Estimates, from a fitted model

Columns: ML-estimated longitudinal acoustic velocity [m/s]; ML-estimated formation enthalpy [eV/at.]; ML-estimated Debye temperature [kelvins]; ML-estimated compression modulus [GPa]; ML-estimated thermal conductivity [W m⁻¹ K⁻¹]
HfCoBi 4100 -0.44 280 134 8.8
YHO$_2$ (Pmn2$_1$, #31) 6282 -2.92 490 107 4.61
ScZnCo$_3$Ni 5568 -0.29 400 149 24.4
Zn$_{2.99}$Y$_{0.01}$Sb$_2$ 3500 -0.12 210 51 1.88
Zn$_{1.95}$Mg$_{0.05}$Si$_{0.49}$Sn$_{0.5}$Bi$_{0.01}$ 4400 -0.03 300 64 10.6
Na$_{0.15}$Li$_{0.85}$ 5000 0.00 270 11.1 69
Sr(HO)$_2$ 4300 -2.01 340 31.8 8.1
RbSnAsS$_4$ 3000 -0.66 190 17.3 0.85
NaAlCo$_2$Ge$_2$ 4800 -0.27 340 68 18.5
Gd$_2$Ni$_3$Sn$_4$S$_{14}$ 4500 -0.90 290 61 1.18
F$_2$ 2500 -0.22 160 4.01 2.33
TbSbPt 4100 -1.28 250 114 3.00
La$_{0.93}$Y$_{0.07}$Cu$_2$ 3500 -0.19 200 62 20.6
CsS4 2500 -0.55 140 9.0 0.91
ScMo$_2$ 5706 -0.06 350 172 36.2
Mg1.92In0.08Si0.44Sn0.55Bi0.01 (Fm-3m) 5537 -0.25 390 47.4 2.58
FeSiS$_3$ (Pbca, #61) 4900 -0.76 320 43.1 2.65
HfAl1.67Cu0.33 (Fd-3m) 5355 -0.47 370 124 18.3
CdGe (Pbca, #61) 3500 0.06 210 55 13.6
Nb0.77Ti0.23FeSb (F-43m) 5667 -0.37 380 148 8.7
BaZn$_4$Ge$_2$MoO$_{12}$ 5320 -2.07 390 94 1.77
Tb$_2$Mn$_3$Cu$_{8.97}$Au$_{0.03}$P$_7$ 5209 -0.56 340 111 2.83
NbZrCo 5071 -0.26 290 149 14.8
Ag2Se0.98S0.02 (P212121) 3100 -0.14 160 68 0.330
DyHo$_3$Tl$_9$ 2700 -0.39 150 58 16.8
Na$_3$Ag$_3$Sb$_2$ 3000 -0.26 190 28.8 0.91
Zr$_7$Al$_4$CoAg 5503 -0.46 340 110 9.7
Li12PrIn3Sb2P6 5014 -0.74 370 44.7 2.02